# Properties predicted by machine learning for real and hypothetical materials (not first-principles results)

bilayer LiTaCl6 by ML-r²SCAN+rVV10 (remark: this method failed a lab check) -> work of separation 0.21 J m⁻²
bilayer Ta2AgF12 by ML-r²SCAN+rVV10 (remark: this method failed a lab check) -> work of separation 0.26 J m⁻²